Machine-learning estimates, not calculations

surrogate r2SCAN+rVV10 predicts that monoclinic MoO$_2$(100)/tetragonal TiAl(101) has a work of separation of 3.16 J/m².

surrogate r2SCAN+rVV10 gives a Ca(111)/Ni$_2$Si(100) stack (remark: this method has passed no lab check, and failed one on pairs that react) a work of separation of 2.65 J/m².

surrogate r2SCAN+rVV10 predicts that trigonal BaZnO$_2$(10$\bar{1}$0)/orthorhombic InVO$_4$(010) has a work of separation of 2.03 J/m².

surrogate r2SCAN+rVV10 gives hexagonal MoP(10$\bar{1}$0)/cubic LuN(100) (remark: this method failed a lab check: work of separation) a work of separation of 1.72 J/m².